# A fitted model's guesses for materials that may not exist (not first-principles results)

When the (211) face of tetragonal Mg$_{3}$B$_{2}$ in P4/mbm is calculated with ML-DFT (r2SCAN), the surface energy is 0.99 J/m2.

We ran ML-r²SCAN+rVV10 on the (010) face of orthorhombic BaTeGa in Imm2 and found that its surface energy is 0.42 J/m2.

When amorphous As16P11Co73 is calculated with ML-r²SCAN+rVV10 (remark: a learned potential made the glass), the formation energy is -0.08 eV/atom.

We ran ML-r²SCAN+rVV10 on a learned potential's paths on La vacancy hopping in orthorhombic LaGaAs$_{2}$ in Cmc2$_{1}$ (ion charge: 3, path: the easiest) and found that its migration barrier is 1.68 eV.

We ran ML-r²SCAN+rVV10 on monoclinic Al$_{3}$Zn$_{3}$Ga$_{6}$Ag$_{5}$Sb$_{4}$Te$_{13}$ in Cm and found that its mean lattice thermal conductivity with one isotope of each element at 300 K by the Boltzmann equation in r2SCAN is 1.84 W/(m K).

We ran ML-hybrid DFT (HSE06) on Sr3ZnOAs2 in P4/mmm and found that its estimated band gap is 1.17 eV.

When the (0001) face of rhombohedral Hf$_{3}$Sb in R$\bar{3}$m is calculated with an ML model of the study of adsorption in HSE06+D4 (starting from r²SCAN's structures), the adsorption energy of H by HSE06+D4 is -1.39 eV.

We ran ML-hybrid DFT (HSE06) on the (011) face of triclinic Pd$_{3}$(PO$_{4}$)$_{2}$ in P$\bar{1}$ (from the bulk band edges) and found that its ionization energy is 7.84 eV.